Al4GeSb2Te in I-4 | ML-r²SCAN+rVV10 | cohesive energy 3.62 eV/atom
intermetallic Ta7Al2GaRh6 in Immm | ML-r2SCAN meta-GGA | cohesive energy 6.73 eV/atom
KRbAgSeCl in Cmc21 | ML-r²SCAN+rVV10 | cohesive energy 3.11 eV/atom
intermetallic Ba2GaCu3 in P3m1 | ML-r2SCAN meta-GGA | cohesive energy 3.23 eV/atom
Pm9CoSb4Au19 in Cmmm | ML-r2SCAN meta-GGA | cohesive energy 4.35 eV/atom
intermetallic MgPtLa in P63/mmc | ML-r2SCAN meta-GGA | cohesive energy 4.73 eV/atom
intermetallic Sc3ZnAg3 in Imm2 | ML-r2SCAN meta-GGA | cohesive energy 3.38 eV/atom
SrAg2Se2 (strontium silver selenide) in C2 | ML-r2SCAN meta-GGA | cohesive energy 3.49 eV/atom
intermetallic WMoRh2Ga4 in P-6m2 | ML-r2SCAN meta-GGA | cohesive energy 4.72 eV/atom
Ba3Ti13B2 (barium titanium boride) in P6/mmm | ML-r2SCAN meta-GGA | cohesive energy 4.37 eV/atom
SnSiSe in P63/mmc | ML-r²SCAN+rVV10 | cohesive energy 3.77 eV/atom
C8H13NO3S in P21 | ML-r²SCAN+rVV10 | cohesive energy 4.50 eV/atom
(H3O)NO3 in R3 | ML-r²SCAN+rVV10 | cohesive energy 3.51 eV/atom
Y5Al2Ge (yttrium aluminum germanide) in I4/mcm | ML-r2SCAN meta-GGA | cohesive energy 4.48 eV/atom
LiMg2BSe4 in I-42m | ML-r²SCAN+rVV10 | cohesive energy 3.80 eV/atom
Ba2SrSb3As2Pt5 in P-1 | ML-r²SCAN+rVV10 | cohesive energy 4.84 eV/atom